Estimates, from a fitted model

Columns: ML-estimated dielectric constant; ML-estimated atomic volume Ω [Å³]; ML-estimated formation enthalpy per atom [eV atom⁻¹]; ML-estimated Debye temperature [K]; ML-estimated shear modulus μ [GPa]
Li2 Mg2 O10 Si1 Ta2 is 15.1 10.67 -3.04 522 71
Bi₀.₉Y₀.₁VO₄ is 34.4 13.77 -2.06 319 36
S8 Si1 V4 is 12.6 17.25 -1.07 399 45
Ca₀.₉₆Sr₀.₀₄SiF₆ is 4.58 13.90 -3.81 350 20
NdSe4V is 15.2 24.7 -1.25 208 20
Na5Ce2H13 is 9.0 12.32 -0.44 412 21
Cl₄Si₀.₈Ge₀.₂ is 3.47 29.1 -1.37 160 4.3
DyAlS3 (Pnma) is 16.2 20.1 -1.84 341 39
Ba2 Mo1 O5 is 16.6 15.92 -2.80 313 34
O14 P1 Sb4 Sm1 is 11.8 12.93 -2.08 424 53
B3 Ca4 O10 Sc1 is 10.7 11.94 -3.28 566 49
NaV2HO6 is 9.0 12.58 -2.16 370 21
Na2Al2Ge3O10 is 8.2 11.04 -2.49 595 66
SrH2Cl2O7 is 6.1 12.91 -0.87 298 14
SrPdTe₀.₉W₀.₁O₆ is 10.2 13.88 -1.59 355 43
ZnAs₁.₉₂Se₀.₀₈ is 14.2 23.0 -0.26 284 30
O9 W2 Y2 is 15.0 12.52 -3.00 403 59
Fe2 O5 Si1 (C2/c, no. 15) is 14.6 10.62 -2.20 602 75
Al1 As2 Li3 O14 S2 is 6.8 11.41 -1.98 488 36
Ba1 Ca3 O4 (Fm-3m, no. 225) is 17.2 15.70 -3.16 481 62
Cs3HS8Se2 is 7.2 29.2 -0.57 140 5.6
As3 Be2 O10 Rb1 is 6.6 13.65 -1.98 411 35
Ag1 Ga3 O13 Si3 Sr2 is 9.0 13.48 -2.74 417 39
W₀.₄Mo₀.₆S₂ is 11.7 17.78 -0.95 287 41
Mo1 Ni1 O11 Ta2 W1 is 23.6 11.30 -2.44 446 80
Ga1 K1 O8 W2 is 6.9 16.49 -2.23 277 23
Ca2FeBrO3 is 13.0 15.35 -2.59 364 36
Cr3Sn5F19 is 13.0 14.97 -2.58 246 17
Cu3 Fe3 Nd7 O24 Sb4 is 17.6 12.62 -2.48 407 61
Al2InGaAsP3 is 11.1 22.1 -0.54 387 43
Tm2W2S2O13 is 11.1 13.34 -2.36 300 30
GaN₀.₇P₀.₃ is 11.1 13.76 -0.57 551 90